InP/Hg0.3125Cd0.6875Se0.125Te0.875 heterojunction, strained to InSb (110) by ML-HSE06+SOC (remark: this method failed a lab check) → valence band offset E_v(first layer) − E_v(second layer) 0.0 eV